Surrogate-model predictions for possibly hypothetical materials:

| Formula | Method | Remark | Valence offset (film less substrate) [eV] |
|---|---|---|---|
| Pbam Ca2SnO4(010) on Pmc21 AlInN2(100) [wurtzite (11-20)] | ML-r2SCAN+rVV10 with HSE06 band edges | - | -1.7 |
| Ge (110)/GaAsO4 (01-12) | ML-r2SCAN+rVV10 with HSE06 band edges | - | 4.2 |
| R-3m RbPrSe2(10-11) on P21/m Zn3Mo2O9(001) | ML-r2SCAN+rVV10 with HSE06 band edges | 4f levels left out | 1.9 |
| MnTiO3 (01-12)/GdNbO4 (010) | ML-r2SCAN+rVV10 with HSE06 band edges | 4f levels left out | 2.2 |
| InGaO3 (11-20)/Ba3SiO5 (001) | ML-r2SCAN+rVV10 with HSE06 band edges | - | -1.9 |
| Fm-3m NaBr(110) on F-43m InSb(100) | ML-r2SCAN+rVV10 with HSE06 band edges | - | -3.3 |
| Fm-3m K2O(111) on Cmcm InPO4(001) | ML-r2SCAN+rVV10 with HSE06 band edges | - | 1.4 |
| RbBr (100)/BaAgSb (0001) | ML-r2SCAN+rVV10 with HSE06 band edges | - | -5.1 |
| Y2Ti2O7 (110)/ZnSnSb2 (110) | ML-r2SCAN+rVV10 with HSE06 band edges | - | -3.6 |
| BaHBr (001)/BaMg2Bi2 (10-11) | ML-r2SCAN+rVV10 with HSE06 band edges | - | -3.2 |
| SrSnO3 (001)/La2Zr2O7 (110) | ML-r2SCAN+rVV10 with HSE06 band edges | - | -0.6 |
| P42/mnm MgTa2O6(101) on F-43m BAs(111)A, fit 2 | ML-r2SCAN+rVV10 with HSE06 band edges | - | -3.8 |
| Fm-3m GeTe(110) on R-3m Bi2Te2Se(0001) | ML-r2SCAN+rVV10 with HSE06 band edges | - | 0.9 |
| YN (100)/monoclinic Ga2O3 (100) | ML-r2SCAN+rVV10 with HSE06 band edges | - | 3.1 |
| 4H SiC (11-20)/AlInN2 (100) [wurtzite (11-20)], lattice match 3 | ML-r2SCAN+rVV10 with HSE06 band edges | - | 0.9 |
| PbSe (100)/TaBO4 (100) | ML-r2SCAN+rVV10 with HSE06 band edges | - | 4.1 |